Output of a DFT surrogate for real and hypothetical materials (not first-principles results).

PbCuPuS3 in P2_1/m, No. 11, point defect V_S, at the chemical potential limit most favorable to the defect by ML-r²SCAN with HSE06 band edges (remark: further charges may be stable) → formation energy with Fermi level in mid gap 1.97 eV
SnGe4Te4S in R3m, No. 160, point defect V_S, at the chemical potential limit most favorable to the defect by ML-r²SCAN+rVV10 with HSE06 band edges (remark: further charges may be stable) → formation energy with Fermi level in mid gap 1.14 eV
SrTc2O4 in Pbcm, S on O's site, in the growth that favours it most by ML-r²SCAN with HSE06 band edges (remark: further charges may be stable) → formation energy with Fermi level in mid gap 1.64 eV
Ga4Sb3As in I-42m, No. 121, point defect Si_Ga, at the chemical potential limit most favorable to the defect by ML-r²SCAN+rVV10 with HSE06 band edges (remark: further charges may be stable) → formation energy with Fermi level in mid gap 0.75 eV